{"compound": "amorphous Zr0.82Cu0.07P0.11", "method": "ML-r2SCAN", "remark": "a learned potential made the glass", "formation energy [eV/atom]": -0.27}
{"compound": "monoclinic PbMo2O8 (010) surface", "space_group": "#13", "method": "ML-r2SCAN", "ionization energy [eV]": 8.68}
{"compound": "rhombohedral Ba3YbRhO6", "space_group": "#167", "system": "at 300 K", "method": "ML-r2SCAN", "κL (isotopically pure) [W/mK]": 5.4}
{"compound": "Nb(110) coating on YPO4(100)", "method": "ML-r2SCAN+rVV10 with HSE06 band edges", "Schottky barrier Φn [eV]": 3.07}
{"compound": "K(110) coating on Zr-ended CaZrO3(010)", "method": "ML-r2SCAN+rVV10", "remark": "this method failed a lab check", "reversible work per unit area to separate the interface into two free surfaces [J/m2]": 0.59}
{"compound": "monoclinic ZnWO4", "space_group": "#13", "system": "F-on-O substitution (F_O)", "method": "ML-r2SCAN with HSE06 band edges", "remark": "further charges may be stable", "(0/1+) CTL above the VBM [eV]": 3.73}
{"compound": "monoclinic BaSiN2", "space_group": "#14", "system": "at 300 K", "method": "ML-r2SCAN", "κL (isotopically pure) [W/mK]": 4.2}
{"compound": "La5Ti5Fe6Cu2Rh2", "space_group": "Pm", "method": "ML-r2SCAN", "estimated bandgap energy [eV]": 0.00}
{"compound": "tetragonal ZnGe2P2", "space_group": "#81", "method": "ML-r2SCAN+rVV10", "effective hole mass [m_0]": 0.35}
{"compound": "Pd", "space_group": "Fm-3m", "system": "dilute Sb solute", "method": "ML-r2SCAN", "heat of solution ΔH_sol from the pure element [eV]": -1.73}
{"compound": "orthorhombic Cs3BaH5 (010) surface", "space_group": "#71", "method": "ML-r2SCAN+rVV10", "ionization energy [eV]": 3.62}
{"compound": "cubic Ag3SbO4 (211) surface", "space_group": "#218", "method": "ML-r2SCAN", "work function φ [eV]": 5.71}